compound  symmetry  method  shear elastic modulus [GPa]
CaB4O2N3  C2/c  ML-r²SCAN  70
Zr$_{3}$Sc$_{9}$AlAs$_{13}$  F-43m  ML-r²SCAN  48.3
C$_{5}$H$_{6}$O$_{3}$  P2$_{1}$/c  ML-r2SCAN+rVV10  7.0
V$_{2}$MoMnAl$_{4}$  Pmm2  ML-r²SCAN  80
KRhO2  C2  ML-r2SCAN+rVV10  40.4
Ca$_{2}$NiAg  Imma  ML-r²SCAN  20.1
GdPd$_{2}$Ga  Pnma  ML-r²SCAN  32.7
La$_{2}$Pd$_{5}$Bi  Pbam  ML-r²SCAN  25.9
Li$_{3}$Nb$_{3}$Ag$_{4}$As$_{20}$  P2/m  ML-r²SCAN  25.7
NiCo$_{5}$S$_{8}$  F-43m  ML-r²SCAN  52
MnTe$_{2}$ (manganese ditelluride)  R-3m  ML-r2SCAN+D4  11.9
ZnZrAg  P4/nmm  ML-r²SCAN  38.2
La$_{4}$Zn$_{6}$InGa$_{8}$Pt  C2  ML-r²SCAN  46.4
YV$_{3}$O$_{9}$  P2$_{1}$  ML-r²SCAN  24.1
In$_{4}$CTe$_{2}$S  P2/m  ML-r2SCAN+rVV10  28.8
Mg$_{18}$GaZr$_{20}$N$_{40}$  P1  ML-r²SCAN  122